Neither calculated nor measured, every value below is a machine-learned model's estimate of what the named method would find. Some random noise has been added.

The estimated HSE06 result for the binding energy (positive if they attract) (between neutral defects) of a titanium–sulfur defect pair (Ti_Ge–S_i) in diamond-cubic Ge (Fd-3m) is 1.7 eV.
If estimated HSE06 is used for the Coᵢ-Nb_{Ge} associate in diamond-cubic Ge, the resulting pairing energy (positive = bound) for neutral pair from neutral constituents is 1.3 eV.
Here the separation energy per unit area (after relaxation, impurity kept on the side that minimizes the energy) for the In(101)/Sr-terminated SrMoO<sub>3</sub>(001) boundary decorated with H impurities at 6.4e14 cm⁻² (remark: not checked against measurements) is given by estimated r2SCAN as 0.57 J m-2.
The estimated r2SCAN relaxed work of separation (cost per unit area of detaching the film, with the impurity on the more favourable face) for the interface between Au(001) and ZrSiO<sub>4</sub>(101) containing F impurities at 1.0e15 cm⁻² (remark: not checked against measurements) is 1.3 J m-2.
The estimated r2SCAN+rVV10 prediction for the impurity-modified work of separation of Pt(001) bonded to RuO<sub>2</sub>(110) with H at 1/4 monolayer coverage in between (remark: this method has passed no lab check, and failed one on pairs that react) is 2.0 J m-2.
The estimated HSE06 functional places the binding energy (positive if they attract) (between neutral defects) for the (Ta_Si–S_N) defect complex in β-Si3N4 (P6_3/m) at about 1.1 eV.
Within the estimated r2SCAN approximation, the work of separation for Co(0001) deposited over Cl impurities at 7.1e14 cm⁻² on tetragonal zirconia-structured HfO<sub>2</sub>(001) (remark: not checked against measurements) takes the value 0.1 J m-2.
In estimated r2SCAN, the interface segregation energy associated with an interface between YZn and Si(110) containing C at a site normally held by Si (remark: an idealized interface) is -0.9 eV.
The relaxed work of separation for a film of Cu(001) on Mo<sub>2</sub>N(001) with a sheet density of 6.7e14 Al atoms per cm² at the interface (remark: not checked against measurements), according to estimated r2SCAN, is about 2.8 J m-2.
Using estimated r2SCAN, we find that the interface segregation energy for a single Se atom replacing Ge at the interface of Ge(111) with an overlayer of Hf<sub>2</sub>Ga<sub>3</sub> (relaxed from COD 1522706) (remark: an idealized interface) is about -2.69 eV.
The capture energy (drop in energy on adding one neutral interstitial to the neutral cluster) obtained with estimated HSE06 for the defect in diamond cubic Si made by adding Cl at an interstitial site to a vacancy whose nearest neighbours include three C is about 4.7 eV.
